# Surrogate-model predictions (not calculations)

Calculations on BaCaMgAs2 (Cmc21) with ML-r²SCAN+rVV10 yield an electron effective mass of 0.39 electron masses.
Calculations on GeNI (Pca2_1, #29) with ML-r²SCAN yield a formation energy of -0.14 eV per atom.
Calculations on amorphous W79Bi21 oxide with ML-r²SCAN+rVV10 (remark: a learned potential made the glass) yield a Young's modulus of 37.1 GPa.
Calculations on the Hf8Ti8Mn2Ir7(0001) surface (R-3m, #166) with ML-r²SCAN yield a surface energy of 2.35 J/m².